Within ML-DFT-r2SCAN, LuCs3As2O6 (P-3m1, #164) is found to have a r2SCAN-calculated gap in the absence of spin-orbit effects of 3.7 eV.

Within ML-DFT-r2SCAN, CCdTS (Cu2CdSnS4) (Pc, #7) is found to have a r2SCAN-calculated gap in the absence of spin-orbit effects of 0.3 eV.

Within ML-DFT-r2SCAN, Cs2Ba2Si6O15 (Cmc21) is found to have a r2SCAN-calculated gap in the absence of spin-orbit effects of 5.2 eV.

AlNa2CsO3 (Pnma, #62) was studied in ML-DFT-r2SCAN, where its r2SCAN-calculated gap in the absence of spin-orbit effects equals 4.0 eV.

Within ML-DFT-r2SCAN, Gd2NBr3 (C2/m, #12) is found to have a r2SCAN-calculated gap in the absence of spin-orbit effects of 2.2 eV.

Within ML-DFT-r2SCAN, SnMg4Pu2Ca3Cl2O11 (C2/m, #12) is found to have a r2SCAN-calculated gap in the absence of spin-orbit effects of 1.0 eV.

Within ML-DFT-r2SCAN, C12H17Ir3O2S (Pc, #7) is found to have a r2SCAN-calculated gap in the absence of spin-orbit effects of 2.1 eV.

Within ML-DFT-r2SCAN, WMo3Se4O4 (P3m1) is found to have a r2SCAN-calculated gap in the absence of spin-orbit effects of 0.6 eV.

ZnAlMg3Sb2P3 (P-1, #2) was studied in ML-DFT-r2SCAN, where its r2SCAN-calculated gap in the absence of spin-orbit effects equals 0.7 eV.

Within ML-DFT-r2SCAN, C26H16Zn6 (P-1) is found to have a r2SCAN-calculated gap in the absence of spin-orbit effects of 2.8 eV.

CaZrS3O12 (R3c, #161) was studied in ML-DFT-r2SCAN, where its r2SCAN-calculated gap in the absence of spin-orbit effects equals 4.8 eV.

Within ML-DFT-r2SCAN, W3BrCl7 (Pmma) is found to have a r2SCAN-calculated gap in the absence of spin-orbit effects of 1.6 eV.

Within ML-DFT-r2SCAN, C10H9N3O2Cr2 (P-1, #2) is found to have a r2SCAN-calculated gap in the absence of spin-orbit effects of 2.2 eV.

C2H6CdISe (P21/c, #14) was studied in ML-DFT-r2SCAN, where its r2SCAN-calculated gap in the absence of spin-orbit effects equals 3.4 eV.

InNaRb2Cl6 (Fm-3m, #225) was studied in ML-DFT-r2SCAN, where its r2SCAN-calculated gap in the absence of spin-orbit effects equals 3.9 eV.

Within ML-DFT-r2SCAN, Ta3In2Ba6TlO18 (I4/m, #87) is found to have a r2SCAN-calculated gap in the absence of spin-orbit effects of 3.4 eV.